Approximate values from a learned model for known or invented materials (not calculations).

ML-r2SCAN+rVV10 with HSE06 band edges predicts that a Ta-for-W substitution in WMoS$_{4}$ (space group Amm2) (remark: further charges may be stable) has a transition level above valence band (0/-1) of 0.07 eV.

ML-r2SCAN gives Fr$_{2}$Ta$_{3}$O$_{6}$(TeO$_{3}$)F$_{3}$ (space group P2$_{1}$3) a predicted band gap of 4.24 eV.